According to ML-HSE06, BaSi7P10 (Imm2) has a predicted VBM–CBM gap of 1.3 eV. At the ML-HSE06 level, Lu2CaTiO6 (C2/m) shows a predicted VBM–CBM gap of 4.8 eV. At the ML-HSE06 level, Tl₃FeI₅ (Pma2) shows a predicted VBM–CBM gap of 2.7 eV. According to ML-HSE06, Cs2RbTaTe4 (I-42m) has a predicted VBM–CBM gap of 2.1 eV. At the ML-GW (G0W0@r²SCAN) level, K₈H₃Cl₄F (R-3m) shows a predicted VBM–CBM gap of 6.9 eV. According to ML-HSE06, BaNa2TiF8 (P2/m) has a predicted VBM–CBM gap of 6.2 eV. According to ML-HSE06, Y₆PS₅ (C2/m) has a predicted VBM–CBM gap of 0.0 eV. At the ML-HSE06 level, C₁₉H₁₂N₂O₂Ra (P-1) shows a predicted VBM–CBM gap of 3.2 eV. According to ML-HSE06, Sr₂MoN₅ (Pna2₁) has a predicted VBM–CBM gap of 1.8 eV. According to ML-HSE06, Na₂Ca₂RuNb₃O₁₂ (P2₁/m) has a predicted VBM–CBM gap of 1.0 eV. At the ML-HSE06 level, Al₃YS₆ (Cmc2₁) shows a predicted VBM–CBM gap of 3.5 eV. According to ML-HSE06, CsMn₂Se₃ (Cmcm) has a predicted VBM–CBM gap of 0.0 eV. At the ML-DD-RSH-CAM with spin-orbit coupling level, Bi₂La₂O₄(OH)₂S (R-3m) shows a predicted VBM–CBM gap of 3.2 eV. At the ML-HSE06 level, K3MgCo2FeO8 (P-4) shows a predicted VBM–CBM gap of 2.6 eV. At the ML-HSE06 level, Ba₆Y₄ZnS₁₃ (P2) shows a predicted VBM–CBM gap of 2.6 eV. At the ML-HSE06 level, YTaN₃ (P2₁/c) shows a predicted VBM–CBM gap of 1.8 eV.